Ca₂Zn₃Ga₃Au₂ (Ama2) | ML-DFT-r2SCAN | ħω_p: 4.7 eV
Sr2TaTi2Sb (P3m1) | ML-DFT-r2SCAN | ħω_p: 2.2 eV
Nb₂Fe₃Sc (Imma) | ML-DFT-r2SCAN | ħω_p: 3.5 eV
CaGaAl (Cmm2) | ML-DFT-r2SCAN | ħω_p: 3.2 eV